Task: estimate the ML-r2SCAN+rVV10 result for monoclinic CsTb5S8 in C2/m.
Answer: effective mass (holes) 1.37 mₑ

Task: estimate the ML-r2SCAN meta-GGA result for tetragonal GeRuO4 in I41md.
Answer: effective mass (holes) 2.10 mₑ